Approximate values from a learned model for real and hypothetical materials (not simulated directly)

crystal, symmetry, system, functional, remark, result
I41/amd Mg2NF(001) on Pnma Ca2Ge(100), -, -, ML-r2SCAN+rVV10 with HSE06 band edges, -, ΔEv (Mg2NF relative to Ca2Ge) -2.60 eV
Cu2ScCrS4, P-3m1, 300 K, ML-r2SCAN+U, -, lattice thermal conductivity without isotope scattering 6.3 W m⁻¹ K⁻¹
cobalt phosphoselenide (CoPSe), Pbca, "(100) surface, from the bulk band edges", ML-r2SCAN, -, ionization potential 5.44 eV
K5AlO4, Pbca, "(010) surface, from the bulk band edges", ML-r2SCAN+U, -, ionization potential 2.41 eV
lithium hexatitanate (Li2Ti6O13), C2/m, Cl-for-O substitution (ClO), ML-HSE06, further charges may be stable, (0/+) CTL above the VBM 3.94 eV
"LaScO3/BaHf0.25Ti0.75O3 heterojunction, (001) orientation, at the in-plane lattice constant of YGa0.25Lu0.75O3", -, -, an ML model of a dielectric-dependent hybrid+SOC, this method failed a lab check, ΔEc (BaHf0.25Ti0.75O3 relative to LaScO3) -2.78 eV
KSmS2 (0001) [R-3m] on SeO2 (100) [P42/mbc], -, -, ML-r2SCAN+rVV10 with HSE06 band edges, 4f levels left out, ΔEv (KSmS2 relative to SeO2) 3.99 eV
Mn2Cr3Si4, I4/mmm, -, ML-r2SCAN, -, ΔEf -0.20 eV atom⁻¹
LaNd2TlO6, P42/ncm, "O vacancy diffusion, ion charge: -2, path: the easiest", ML-HSE06 on a learned potential's paths, -, diffusion barrier 0.62 eV
MoIr/BeTe (110) interface, -, -, ML-r2SCAN, -, interfacial energy σ 1.53 J/m^2
CTiSnO6, P42nm, temperature: 300, ML-r2SCAN, -, "isotopically pure average lattice thermal conductivity at room temperature (r2SCAN, BTE) 8.9 W m⁻¹ K⁻¹"
MgBe2Sb2, Pmn21, -, ML-r2SCAN, -, static dielectric constant κ 18.2